Machine-learning estimates, not calculations

FeAs2(010) (Pnnm)/CuInSe2(103) (I-42d) interface
functional: estimated r2SCAN+rVV10
work of separation per unit area: 0.9 J m-2

Ru(0001) on a TaB(101) substrate
functional: estimated r2SCAN+rVV10
remark: this method has passed no lab check, and failed one on pairs that react
interface separation energy: 4.6 J m-2

P63/mmc Zn(0001) on P6/mmm ThIr5(10-10)
functional: estimated r2SCAN+rVV10
work of separation per unit area: 3.5 J m-2

BiSe2(10-1) (C2/m)/CaBr2(010) (Pnnm) interface
functional: estimated r2SCAN+rVV10
work of separation per unit area: 0.6 J m-2

In(001) (I4/mmm)/MgSb2O6(100) (P4_2/mnm) interface
functional: estimated r2SCAN+rVV10
remark: this method failed a lab check: work of separation
work of separation per unit area: 1.2 J m-2

AlInAs2(100) (P-4m2) [zincblende (110)]/CuAlO2(01-12) (R-3m) interface
functional: estimated r2SCAN+rVV10
work of separation per unit area: 1.1 J m-2

Fm-3m Au(111) on Pm-3m PaIr3(100)
functional: estimated r2SCAN+rVV10
work of separation per unit area: 2.9 J m-2

LaPt2(111) (Fd-3m)/Na2O(110) (Fm-3m) interface
functional: estimated r2SCAN+rVV10
remark: this method failed a lab check: work of separation
work of separation per unit area: 1.6 J m-2

Ga(010) on a TaSi2(10−11) substrate
functional: estimated r2SCAN+rVV10
remark: this method has passed no lab check, and failed one on pairs that react
interface separation energy: 2.4 J m-2

Ru(0001) (P6_3/mmc)/RbLuS2(0001) (R-3m) interface
functional: estimated r2SCAN+rVV10
remark: this method failed a lab check: work of separation
work of separation per unit area: 0.4 J m-2

Al(111) on a corundum-type In2O3(11−20) substrate
functional: estimated r2SCAN+rVV10
remark: this method failed a lab check: a work of adhesion's change between two substrates
interface separation energy: 1.9 J m-2

W(110) (Pm-3n)/Zr5Te6(11-20) (P-3m1) interface
functional: estimated r2SCAN+rVV10
work of separation per unit area: 3 J m-2

V3B2(201) (P4/mbm)/ZnAl2O4(110) (Fd-3m) interface
functional: estimated r2SCAN+rVV10
remark: this method failed a lab check: work of separation
work of separation per unit area: 2.7 J m-2

SiGe(110) (F-43m)/GeSe(001) (Pnma) interface
functional: estimated r2SCAN+rVV10
work of separation per unit area: 1.2 J m-2

C(110) (Fd-3m)/CaO2H2(0001) (P-3m1) interface
functional: estimated r2SCAN+rVV10
work of separation per unit area: 0.5 J m-2

Pm-3m SmRh(111) on Pm-3m AuZn(111)
functional: estimated r2SCAN+rVV10
work of separation per unit area: 3 J m-2